{"formula": "TiRe (100) [Pm-3m]/SrHg (100) [Pm-3m] interface", "xc": "ML-r2SCAN+rVV10", "remark": "this method failed a lab check", "work of separation per unit area [J m⁻²]": 2.90}
{"formula": "Zr3Ir/AlAs (110)", "xc": "ML-r2SCAN with HSE06 band edges", "remark": "this method failed a lab check", "electron Schottky barrier [eV]": 0.59}
{"formula": "a-Se-Ge-Ga-Te (34 at.% Ge, 12 at.% Ga and 8 at.% Te, balance Se)", "xc": "ML-HSE06", "remark": "a learned potential made the glass", "estimated electronic band gap ignoring tail states [eV]": 1.90}
{"formula": "I4/mmm MoSi2(001) on Fd-3m C(111)", "xc": "ML-r2SCAN+rVV10 with HSE06 band edges", "remark": "this method failed a lab check", "electron Schottky barrier [eV]": 4.28}
{"formula": "Mg-In-Ni-Pd compound MgInNi4Pd2", "sg": "#12", "xc": "ML-r2SCAN", "E_form [eV/atom]": -0.16}
{"formula": "amorphous SiO2/HfO2 with an oxide layer of Te", "xc": "ML-r2SCAN", "remark": "a learned potential made the glass; this method failed a lab check; the HfO2 is largely crystalline", "threshold voltage shift [V]": -0.913}
{"formula": "amorphous tin aluminum zinc oxide (Al/(Sn+Al+Zn) = 0.21, Zn/(Sn+Al+Zn) = 0.1)", "xc": "ML-r2SCAN+rVV10", "remark": "a learned potential made the glass", "density [g/cm3]": 6.00}
{"formula": "Ti5Si4 (100) [P4_12_12]/InSe (0001) [P6_3/mmc] stack", "xc": "ML-r2SCAN+rVV10 with HSE06 band edges", "remark": "this method failed a lab check", "electron Schottky barrier [eV]": 0.59}